Formula	Space group	Case	Method	Ionisation energy [eV]
MgZnSe2	P3m1	(10-10) slab, from the bulk band edges	ML-r²SCAN+rVV10	6.22
InGaP2	I-42d	(116) surface, from the bulk band edges	ML-hybrid DFT (HSE06)	5.55
CrVO4	C2/m	(110) surface, from the bulk band edges	ML-hybrid DFT (HSE06)	7.34
CuIn2AsSe2	Pnnm	(110) slab, from the bulk band edges	ML-r²SCAN+rVV10	4.89
spinel MnRh2O4	-	(100) slab, from the bulk band edges	ML-r²SCAN+U	4.66
Ra2Co(PO4)2	P2_1/c	(100) slab, from the bulk band edges	ML-r²SCAN+U	5.16
NiZnVO5	P2_1/c	(10-2) slab, from the bulk band edges	ML-hybrid DFT (HSE06)	8.18
Ba4Te2Ir3Os2O20	R3	(02-21) slab, from the bulk band edges	ML-DFT (r2SCAN)	4.63